Values estimated by a neural network for possibly hypothetical materials:

We ran ML-r²SCAN on Ta₇TiCr₂₃Ir₃ (Pmm2) and found that its G is 125 GPa.